Estimates for ideal, clean interfaces

crystal	theory	remark	result
InTe (100) [Fm-3m] on Ba$_2$CaWO$_6$ (110) [I4/m]	estimated r²SCAN+rVV10	this method failed a lab check: work of separation	separation work 0.99 J/m²
Zr (0001)/N-terminated Ta$_2$N (0001) (ε-Fe2N type)	estimated r²SCAN+rVV10	this method has passed no lab check, and failed one on pairs that react	ideal work of separation (W$_{sep}$) 4.64 J/m²
Cd(0001) on MoB(112) (α-MoB structure)	estimated r²SCAN+rVV10	this method has passed no lab check, and failed one on pairs that react	ideal work of separation (W$_{sep}$) 1.86 J/m²
HfZrO$_4$ (101) [P-1] [baddeleyite (-101)] on Cu$_2$CdSiSe$_4$ (110) [Pmn2$_1$]	estimated r²SCAN+rVV10	-	separation work 0.57 J/m²
Cu (110) [Fm-3m] on La$_2$O$_3$ (01-11) [P-3m1]	estimated r²SCAN+rVV10	this method failed a lab check: work of separation	separation work 1.04 J/m²
SrAgP (0001) [P6$_3$/mmc] on LaAsTe (001) [Pnma]	estimated r²SCAN+rVV10	-	separation work 1.74 J/m²
Ti$_2$C (100) [Fd-3m] on RbCaF$_3$ (100) [Pm-3m]	estimated r²SCAN+rVV10	this method failed a lab check: work of separation	separation work 1.37 J/m²
W (110)/Nb$_2$C (01−11) (anti-CdI2 type)	estimated r²SCAN+rVV10	this method has passed no lab check, and failed one on pairs that react	ideal work of separation (W$_{sep}$) 4.79 J/m²
Nb$_5$Si$_3$ (101) [I4/mcm] on Na (110) [Im-3m]	estimated r²SCAN+rVV10	-	separation work 1.28 J/m²
Pnnm FeP2(010) on Cmc21 Si2N2O(110)	estimated r²SCAN+rVV10	-	separation work 2.18 J/m²
Co (110) [Fm-3m] on RbAgO (101) [I4/mmm]	estimated r²SCAN+rVV10	this method failed a lab check: work of separation	separation work 1.27 J/m²
Ni$_3$Se$_2$ (01-12) [R32] on CaSnF$_6$ (01-12) [R-3]	estimated r²SCAN+rVV10	this method failed a lab check: work of separation	separation work 0.42 J/m²
P-6m2 MoP(10-11) on P-31c Ti3O(10-11)	estimated r²SCAN+rVV10	-	separation work 4.16 J/m²
As (0001) [R-3m] on NbRu (101) [P4/mmm]	estimated r²SCAN+rVV10	-	separation work 2.2 J/m²
ScSi (010) [Cmcm] on V$_2$Se$_9$ (110) [C2/c]	estimated r²SCAN+rVV10	this method failed a lab check: work of separation	separation work 1.88 J/m²
Nb$_3$Au (100) [Pm-3n] on Ir$_3$Si$_4$ (100) [Pnma]	estimated r²SCAN+rVV10	-	separation work 3.99 J/m²